Surrogate-model predictions

| Compound | Method | Work of separation [J/m²] |
|---|---|---|
| CuGaS2(101)/Ba3As2O8(01-12) interface | estimated r²SCAN+rVV10 | 0.82 |
| BaI2(101)/SrZn2As2(10-11) interface | estimated r²SCAN+rVV10 | 0.28 |